ML estimates (not calculations):

1. Mg<sub>3</sub>Al<sub>35</sub>Zn<sub>2</sub>Sb<sub>40</sub> (No. 148): ML-r²SCAN free-carrier plasma frequency 1.53 eV
2. IrFeZn4 (Pmma): ML-r²SCAN free-carrier plasma frequency 3.34 eV
3. SrZrNi<sub>8</sub>B<sub>2</sub> (No. 191): ML-r²SCAN free-carrier plasma frequency 3.04 eV
4. Sc15P2Se10S6 (P-1): ML-r²SCAN free-carrier plasma frequency 3.02 eV